Estimates for ideal, clean interfaces

Pa(110) on TiIr3(100)
functional: ML-r2SCAN+rVV10
work of separation: 6.3 J/m²

Ta(110) on Nb2C(01−12) (anti-CdI2 structure)
functional: ML-r2SCAN+rVV10
remark: this method has passed no lab check, and failed one on pairs that react
work of separation: 4 J/m²

GdVO4(100) on Ba2ZnAs2(010)
functional: ML-r2SCAN+rVV10
work of separation: 0.8 J/m²

RuB2(110) on NiB(111)
functional: ML-r2SCAN+rVV10
work of separation: 3.4 J/m²

TaB2(0001) on Na2S(111)
functional: ML-r2SCAN+rVV10
remark: this method failed a lab check: work of separation
work of separation: 0.7 J/m²

Ti3Al(0001) on Al(111)
functional: ML-r2SCAN+rVV10
work of separation: 3.8 J/m²

PtSn2(111) on Sn(110)
functional: ML-r2SCAN+rVV10
work of separation: 1.2 J/m²

NiAl(110)/In2O3(0001) (corundum structure) interface
functional: ML-r2SCAN+rVV10
remark: this method failed a lab check: a work of adhesion's change between two substrates
work of separation: 2.1 J/m²

TaN(11-20) [P-6m2] on CoAl(110)
functional: ML-r2SCAN+rVV10
work of separation: 3.5 J/m²

I4/mcm CuAl2(101) on Cmcm NiB(110)
functional: ML-r2SCAN+rVV10
work of separation: 3.4 J/m²

CaCN2(01-12) on MgSe(100)
functional: ML-r2SCAN+rVV10
work of separation: 0.5 J/m²

I4/mcm CsN3(112) on P-3m1 MgCl2(0001)
functional: ML-r2SCAN+rVV10
work of separation: 0.2 J/m²

Fm-3m Al(111) on P4/mmm MnPt(001)
functional: ML-r2SCAN+rVV10
work of separation: 3.9 J/m²

Ibam Ti6Ge5(010) on P21/m PbTi3O7(100)
functional: ML-r2SCAN+rVV10
remark: this method failed a lab check: work of separation
work of separation: 1.4 J/m²

Cr(100) on Hf5Te4(110)
functional: ML-r2SCAN+rVV10
work of separation: 1.7 J/m²

Ru2Si(010) on NbFeSb(110)
functional: ML-r2SCAN+rVV10
remark: this method failed a lab check: work of separation
work of separation: 4 J/m²

ZrAl3(101) on SrHg(100)
functional: ML-r2SCAN+rVV10
work of separation: 2 J/m²

Mg(0001) on MgB9N(0001)
functional: ML-r2SCAN+rVV10
remark: this method failed a lab check: work of separation
work of separation: 1.4 J/m²

ZnO(10-10) on NbBO4(100)
functional: ML-r2SCAN+rVV10
work of separation: 1 J/m²

P63/mcm Sc5Ge3(0001) on Fm-3m SnTe(111)
functional: ML-r2SCAN+rVV10
remark: this method failed a lab check: work of separation
work of separation: 2.1 J/m²

Fe4N(111) on TlBiTe2(01-12)
functional: ML-r2SCAN+rVV10
remark: this method failed a lab check: work of separation
work of separation: 1.7 J/m²

FeSn(10-10) on TiO2(101) [I41/amd]
functional: ML-r2SCAN+rVV10
remark: this method failed a lab check: work of separation
work of separation: 0.6 J/m²

ZrB12(100) on Pa(110)
functional: ML-r2SCAN+rVV10
work of separation: 4.4 J/m²

LaCuOSe(102) on Cu3TaTe4(110)
functional: ML-r2SCAN+rVV10
work of separation: 0.6 J/m²

Ta2Se(001) on Al(110)
functional: ML-r2SCAN+rVV10
work of separation: 0.5 J/m²

Be(0001) on rhombohedral MoS2(0001)
functional: ML-r2SCAN+rVV10
remark: this method failed a lab check: work of separation
work of separation: 0.3 J/m²

R-3c LaCuO3(01-12) on Pm-3n Nb3Sn(100)
functional: ML-r2SCAN+rVV10
work of separation: 7.2 J/m²

VH2(111) on Bi2Te3(0001)
functional: ML-r2SCAN+rVV10
remark: this method failed a lab check: work of separation
work of separation: 0.4 J/m²

P63/mmc Hf(10-10) on Pm-3m NdCd(110)
functional: ML-r2SCAN+rVV10
work of separation: 2.6 J/m²

LaPd3(110) on Co2Al9(001)
functional: ML-r2SCAN+rVV10
work of separation: 3.6 J/m²

LaOF(100) on CrSBr(001)
functional: ML-r2SCAN+rVV10
work of separation: 0.3 J/m²

Ccce AuSn4(010) on Pm-3m BaNbO3(100)
functional: ML-r2SCAN+rVV10
work of separation: 1.1 J/m²